Estimated by a model fitted to DFT

| Crystal | Space group | Case | Functional | Remark | Result |
|---|---|---|---|---|---|
| CuAu-type InGaAs2 | - | Sr substitutional on In neighboring the In vacancy (SrIn–VIn), an ordered alloy | ML-estimated HSE06 hybrid DFT | shallow levels aren't counted | transition level above valence band (-1/-2) 0.46 eV |
| rutile SnO2 | P42/mnm | Mg on Sn's site next to Si on Sn's site | ML-estimated HSE06 hybrid DFT | shallow levels aren't counted | transition level above valence band (0/-1) 1.15 eV |
| zinc-blende SiGe | - | B substitutional on Ge neighboring an interstitial Ni atom (B_{Ge}–Ni_{i}), an ordered alloy | estimated HSE06 hybrid DFT | shallow levels aren't counted | transition level above valence band (0/-1) 0.41 eV |
| β-Ga2O3 | C2/m | Mo on Ga's site next to interstitial C | ML-predicted HSE06 hybrid DFT | shallow levels aren't counted | transition level above valence band (+2/+1) 2.33 eV |
| Se1 Zn1 | - | C substitutional on Se neighboring a Li substitutional on Zn (CSe–LiZn) | estimated HSE06 hybrid DFT | shallow levels aren't counted | transition level above valence band (-1/-2) 1.2 eV |
| rhombohedral LaAlO3 | - | Lu substitutional on Al neighboring a Sn substitutional on La (LuAl–SnLa) | estimated HSE06 hybrid DFT | shallow levels aren't counted | transition level above valence band (+2/+1) 0.3 eV |
| sapphire (Al2O3) | - | Fe substitutional on Al neighboring a La substitutional on Al (FeAl–LaAl) | ML-HSE06 hybrid DFT | shallow levels aren't counted | transition level above valence band (+3/+2) 0.05 eV |
| monoclinic Hf1 O4 Zr1 | Pc, monoclinic | Ag substitutional on Zr neighboring the Zr vacancy (AgZr–VZr), an ordered alloy | estimated HSE06 hybrid DFT | shallow levels aren't counted | transition level above valence band (-4/-5) 2.29 eV |
| C | Fd-3m | interstitial Be next to interstitial H | ML-HSE06 hybrid DFT | shallow levels aren't counted | transition level above valence band (+1/0) 2.42 eV |
| zinc-blende GaAs | F-43m | Al on Ga's site next to Ta on Ga's site | surrogate HSE06 hybrid DFT | shallow levels aren't counted | transition level above valence band (+2/+1) 0.59 eV |
| Al1 N1 | - | Mn substitutional on Al neighboring a Re substitutional on Al (MnAl–ReAl) | ML-predicted HSE06 hybrid DFT | shallow levels aren't counted | transition level above valence band (-1/-2) 5.03 eV |
| 4H-SiC | P63mc | As on Si's site next to Lu on C's site | ML-estimated HSE06 hybrid DFT | shallow levels aren't counted | transition level above valence band (+3/+2) 0.28 eV |
| Si2N2O | Cmc21 | vacancy of N next to interstitial vanadium (V, which isn't a vacancy) | ML-predicted HSE06 hybrid DFT | shallow levels aren't counted | transition level above valence band (+2/+1) 1.55 eV |
| Mg1 O1 | - | F substitutional on O neighboring a Fe substitutional on Mg (FO–FeMg) | estimated HSE06 hybrid DFT | shallow levels aren't counted | transition level above valence band (+1/0) 5.31 eV |
| tetragonal Hf1 O4 Si1 | I41/amd, tetragonal | Ge substitutional on Hf neighboring the Hf vacancy (GeHf–VHf) | ML-HSE06 hybrid DFT | shallow levels aren't counted | transition level above valence band (+2/+1) 0.37 eV |
| molybdenite (MoS2) | P63/mmc, hexagonal | K substitutional on Mo neighboring a Ta substitutional on Mo (KMo–TaMo) | ML-HSE06 hybrid DFT | shallow levels aren't counted | transition level above valence band (0/-1) 0.44 eV |
| fluorite CaF2 | - | F vacancy neighboring an interstitial Co atom (V_{F}–Co_{i}) | ML-estimated HSE06 hybrid DFT | shallow levels aren't counted | transition level above valence band (-1/-2) 9.36 eV |
| monoclinic ZrO2 | - | Ge substitutional on Zr neighboring an interstitial C atom (Ge_{Zr}–C_{i}) | estimated HSE06 hybrid DFT | shallow levels aren't counted | transition level above valence band (-2/-4) 4.48 eV |
| tetragonal O4 Si1 Zr1 | I41/amd, tetragonal | Li substitutional on Si neighboring a Zr-on-Si antisite (LiSi–ZrSi) | surrogate HSE06 hybrid DFT | shallow levels aren't counted | transition level above valence band (+1/0) 1.11 eV |
| alpha-quartz SiO2 | - | C substitutional on O neighboring an O interstitial (C_{O}–O_{i}) | surrogate HSE06 hybrid DFT | shallow levels aren't counted | transition level above valence band (+2/+1) 1.81 eV |
| bixbyite In2O3 | Ia-3 | Cd on In's site next to Zr on In's site | ML-estimated HSE06 hybrid DFT | shallow levels aren't counted | transition level above valence band (+2/+1) 0.07 eV |
| wurtzite GaN | P63mc | Zn on Ga's site next to interstitial C | ML-HSE06 hybrid DFT | shallow levels aren't counted | transition level above valence band (0/-1) 2.53 eV |
| rutile GeO2 | P42/mnm | Li on Ge's site next to Ti on Ge's site | ML-estimated HSE06 hybrid DFT | shallow levels aren't counted | transition level above valence band (-1/-2) 1.44 eV |
| orthorhombic Hf1 O2 | Pca21, orthorhombic | N substitutional on O neighboring a Ni substitutional on Hf (NO–NiHf) | estimated HSE06 hybrid DFT | shallow levels aren't counted | transition level above valence band (-3/-4) 5.29 eV |
| monoclinic Ga1 In1 O4 Zn1 | P2/m, monoclinic | Be substitutional on Zn neighboring a Fe substitutional on Ga (BeZn–FeGa), an ordered alloy | ML-predicted HSE06 hybrid DFT | shallow levels aren't counted | transition level above valence band (+1/0) 0.47 eV |
| diamond cubic Si | Fd-3m | Au on Si's site next to Pt on Si's site | ML-predicted HSE06 hybrid DFT | shallow levels aren't counted | transition level above valence band (0/-1) 0.57 eV |
| cuprite Cu2O | - | Te substitutional on O neighboring an interstitial Mn atom (Te_{O}–Mn_{i}) | ML-HSE06 hybrid DFT | shallow levels aren't counted | transition level above valence band (+2/+1) 0.85 eV |
| BN | F-43m | Ni on B's site next to Y on B's site | ML-HSE06 hybrid DFT | shallow levels aren't counted | transition level above valence band (+2/+1) 0.17 eV |
| anatase TiO2 | I41/amd | interstitial Mn next to interstitial Ni | surrogate HSE06 hybrid DFT | shallow levels aren't counted | transition level above valence band (+2/+1) 3.03 eV |
| hexagonal La2O3 | P-3m1 | Al on La's site next to Ta on La's site | ML-HSE06 hybrid DFT | shallow levels aren't counted | transition level above valence band (-1/-2) 5.05 eV |
| cubic Sc2O3 | - | As substitutional on O neighboring an interstitial Fe atom (As_{O}–Fe_{i}) | ML-HSE06 hybrid DFT | shallow levels aren't counted | transition level above valence band (0/-1) 4.44 eV |
| Cd1 Te1 | - | Si substitutional on Cd neighboring an interstitial Cr atom (Si_{Cd}–Cr_{i}) | ML-HSE06 hybrid DFT | shallow levels aren't counted | transition level above valence band (+3/+2) 0.23 eV |